Ti7As2S2 in Imm2; ML-r2SCAN; width of hyperbolic range 0.000 eV
Sc-Mg-Al compound Sc$_{3}$MgAl$_{8}$ in R3m; ML-r2SCAN; width of hyperbolic range 0.000 eV